Task: estimate the ML-DFT (r2SCAN) result for intermetallic Co<sub>13</sub>Pt<sub>2</sub> (P-1).
Answer: free-carrier plasma frequency 5.46 eV

Task: estimate the ML-DFT (r2SCAN) result for CaIrSi (calcium iridium silicide) (Imma).
Answer: free-carrier plasma frequency 4.50 eV

Q: What does ML-DFT (r2SCAN) give for Mg6Zn2Ga12Pd3Pt (I-4)?
A: The free-carrier plasma frequency is 4.09 eV.

Q: What does ML-DFT (r2SCAN) give for ScMnRuSi2 (I-4m2)?
A: The free-carrier plasma frequency is 3.66 eV.

Task: estimate the ML-DFT (r2SCAN) result for Pt<sub>6</sub>Ag<sub>5</sub>Ge (platinum silver germanide) (Cmmm).
Answer: free-carrier plasma frequency 5.81 eV

Q: What does ML-r2SCAN+rVV10 give for SnSAsP (P3m1)?
A: The free-carrier plasma frequency is 1.37 eV.

Task: estimate the ML-DFT (r2SCAN) result for intermetallic Y<sub>3</sub>Au<sub>3</sub>Zn (C2/m).
Answer: free-carrier plasma frequency 3.04 eV

Q: What does ML-DFT (r2SCAN) give for intermetallic V<sub>3</sub>Mn<sub>5</sub> (Cmmm)?
A: The free-carrier plasma frequency is 4.09 eV.

Task: estimate the ML-DFT (r2SCAN) result for intermetallic CaNi<sub>2</sub>Sn<sub>2</sub> (P2<sub>1</sub>/m).
Answer: free-carrier plasma frequency 4.48 eV

Task: estimate the ML-DFT (r2SCAN) result for intermetallic VCo<sub>4</sub>Ga (C2/m).
Answer: free-carrier plasma frequency 3.40 eV

Q: What does ML-DFT (r2SCAN) give for La2Co2Se2C (C2/m)?
A: The free-carrier plasma frequency is 1.63 eV.

Task: estimate the ML-DFT (r2SCAN) result for In<sub>2</sub>Si<sub>17</sub> (indium silicide) (R-3m).
Answer: free-carrier plasma frequency 1.75 eV

Q: What does ML-DFT (r2SCAN) give for LaNiBN (P4/nmm)?
A: The free-carrier plasma frequency is 4.45 eV.

Task: estimate the ML-r2SCAN, from the Fermi surface result for intermetallic Zr<sub>2</sub>Zn<sub>3</sub>Al (Pmm2).
Answer: average unscreened plasma frequency 3.70 eV

Q: What does ML-DFT (r2SCAN) give for intermetallic Fe<sub>4</sub>RhPt (F-43m)?
A: The free-carrier plasma frequency is 4.69 eV.

Task: estimate the ML-DFT (r2SCAN) result for intermetallic Nd<sub>5</sub>Ir<sub>2</sub>Bi (I4/mcm).
Answer: free-carrier plasma frequency 2.20 eV